ML estimates for real and hypothetical materials (not calculations)

crystal	theory	remark	Schottky barrier to the conduction band [eV]
WSi2 on a Ge(001) substrate	ML-r²SCAN with HSE06 band edges	this method failed a lab check	0.63
ScRh3 on an AlN(0001) substrate	ML-r²SCAN with HSE06 band edges	this method failed a lab check	3.12